Estimates, from a fitted model

# ML-estimated shear modulus [GPa]
Ho2Te3 = 25
YCoNi4 = 68
Sc4Ta2O11 = 90
Rb3Ni3ClF14 = 16
SrHo2Ga2O7 = 76
Mg2SiH2O5 = 44
GeSi2Ti3 = 90
SrF4 = 15
P6_3mc Mg0.8Cd0.2O = 90
C1.4Ga0.6Pt3 = 57
Zn3Rh2O6 = 55
Li0.19Ni0.81O = 80
TiVBr = 32
I4_1/a Ca0.51Sr0.49WO4 = 37
Ho2Mn2Se7 = 25
F6MgSn = 31
Ti0.94Mn0.06C0.98 = 190
LiHf2O = 76
Sc1.94Bi0.06O3 = 80
Cu2Ga0.02Ge0.98Se3 = 23
CsTe5Ga3 = 11
Im-3 EuS10 = 9
CaRh1.588Pd0.0906Pt0.2114C2 = 48
Ru0.1Ta0.9NbCr2O8 = 110
Ti2BS = 110
LaAsS4 = 18
Na6Si2Sn3O10 = 24
Hf0.6Ta0.4C0.98 = 210
LiAg4I9N2O28 = 13
Ca9Yb6Si2O14 = 60
Mg2IrO4 = 65
Tb2Mn3Ag9N7 = 39